| compound | symmetry | case | method | remark | result |
|---|---|---|---|---|---|
| tetragonal GaSb<sub>2</sub>O<sub>6</sub> | P4<sub>2</sub>/mnm | - | ML-DFT (r2SCAN) | without LO-TO splitting | maximum zone-center phonon frequency (no LO-TO splitting) 716 cm⁻¹ |
| cubic Y<sub>2</sub>Co<sub>3</sub>NiAl<sub>2</sub> | Pn-3m | - | ML-DFT (r2SCAN) | - | ΔE<sub>f</sub> -0.3 eV per atom |
| orthorhombic Ta<sub>4</sub>CoGe | Amm2 | - | ML-DFT-PBEsol | - | compression modulus 229 GPa |
| Re in Al at 900 K | - | - | ML-DFT (r2SCAN) | - | ΔG<sub>seg</sub> (bulk → GB) -0.3 eV |
| orthorhombic MgCr<sub>2</sub>SnSb<sub>4</sub>O<sub>12</sub> | Cmc2<sub>1</sub> | Mg/Sn site exchange, charge: 0 | ML-DFT (r2SCAN) | - | total energy change on exchanging the positions of two nearby atoms 0.6 eV |
| SrCaSn | Pnma | Al on Sn's site, in the growth that favours it most | ML-r2SCAN with HSE06 band edges | further charges may be stable | defect formation energy at mid-gap 0.5 eV |
| monoclinic AlBrF<sub>4</sub> | P2<sub>1</sub>/c | - | ML-DFT (r2SCAN) | - | ΔE<sub>f</sub> -2.7 eV per atom |
| Pnma LaGaO3(100) on F-43m InP(100) | - | - | ML-r2SCAN+rVV10 | this method failed a lab check | interface separation energy 1.1 J m-2 |
| orthorhombic Fe<sub>6</sub>Ga<sub>2</sub>B | Fmmm | (113) surface | ML-DFT (r2SCAN) | - | surface energy 1.9 J m-2 |
| amorphous La43Sb35Al22 oxide | - | - | ML-DFT (r2SCAN) | a learned potential made the glass | predicted bandgap energy with band tails included 3.5 eV |
| hexagonal SiC (carborundum) | P6<sub>3</sub>mc | aluminum atom occupying a silicon lattice site (AlSi) | an ML model of the study of a defect (r2SCAN, against HSE06's band edges) | further charges may be stable | defect formation energy at mid-gap under the most favorable growth conditions 0.7 eV |
| non-crystalline GeAsTeSe (atomic ratio Ge:As:Te:Se = 62:21:10:7) | - | - | ML-r2SCAN+rVV10 | a learned potential made the glass | elastic modulus 51 GPa |